Estimated by a model fitted to DFT

## cubic AlAs(111)A covered by rhombohedral TlBiTe2(0001)
ML-estimated r2SCAN+rVV10 results
work of separation per unit area: 0.38 J/m^2